# Surrogate-model predictions (not simulated directly)

| Compound | Symmetry | Functional | Hole eff. mass [mₑ] |
|---|---|---|---|
| monoclinic K2AcNpTe4 | P2/m | ML-r²SCAN+rVV10 | 1.16 |
| monoclinic C15H12Br2O | Cc | ML-r²SCAN+rVV10 | 8.1 |
| orthorhombic ordered CsI0.75Br0.25 | Cmmm | ML-r²SCAN+rVV10 | 3.4 |
| orthorhombic BaPdO2Br | Cmcm | ML-r²SCAN+U | 3.23 |
| Ba2LiMgF9 | P1 | ML-DFT (r2SCAN) | 10.6 |
| monoclinic CoAsOS | P2_1 | ML-DFT (r2SCAN) | 2.19 |
| triclinic C15H21N2P | P-1 | ML-DFT (r2SCAN) | 11.1 |
| monoclinic ZnNi4O5(O2)2 | P2/c | ML-r²SCAN+U | 4.5 |
| orthorhombic Ge2BiGaO5 | Cmc2_1 | ML-r²SCAN+rVV10 | 1.48 |
| Sr2CuO2Br | R-3m | ML-DFT (r2SCAN) | 21.3 |
| triclinic Mg3ScTl3S6 | P-1 | ML-r²SCAN+rVV10 | 0.61 |
| Ba3MnV2O9 | P-3m1 | ML-r²SCAN+U | 2.96 |